Surrogate-model predictions

the LaMg2(111)/SrHg(111) interface was studied in ML-estimated r2SCAN+rVV10, where its interface separation energy equals 1.55 J m-2.

Within ML-estimated r2SCAN+rVV10, the NbGa3(001)/TiO(201) interface is found to have an interface separation energy of 2.27 J m-2.